Machine-learning estimates, not calculations

According to estimated HSE, a complex of a P-on-Si substitution and interstitial Na (P_{Si}–Naᵢ) in 4H-SiC (remark: shallow levels aren't counted) has a transition level above valence band (+2/0) of 2.74 eV.
According to ML-estimated HSE, a complex of a Nb-on-Ga substitution and a Sn-on-Ga substitution (Nb_{Ga}–Sn_{Ga}) in alpha-GaN (remark: shallow levels aren't counted) has a transition level above valence band (+2/+1) of 2.22 eV.
At the estimated HSE level, Cl on O's site next to Re on Al's site in α-Al2O3 (R-3c) shows a binding energy (positive if they attract) (Cl_O(+1) + Re_Al(+4) → Cl_O–Re_Al(+5)) of -1.59 eV.
According to estimated HSE, a complex of interstitial Co and interstitial vanadium in monoclinic HfO₂ (remark: shallow levels aren't counted) has a transition level below conduction band (+1/0) of 1.64 eV.